A fitted model's guesses for possibly hypothetical materials (not first-principles results)

We ran ML-r2SCAN+rVV10 on Na(110) on ReB2(10−10) (rhenium diboride structure) and found that its spacing is 2.30 Å.